{"compound": "B4CoMn2", "space_group": "#47", "method": "ML-r²SCAN", "smallest principal plasma frequency [eV]": 2.23}
{"compound": "AsInO6Si", "space_group": "#149", "system": "(0001) slab, from the bulk band edges", "method": "ML-HSE", "EA [eV]": 3.58}